Task: estimate the ML-DFT-r2SCAN result for a dilute Mo solute in Cu (space group Fm-3m).
Answer: heat of solution with respect to the pure elemental solute 2.04 eV

Task: estimate the ML-DFT-HSE06 result for Eu3TaO6 (space group R-3).
Answer: estimated energy band gap 0.08 eV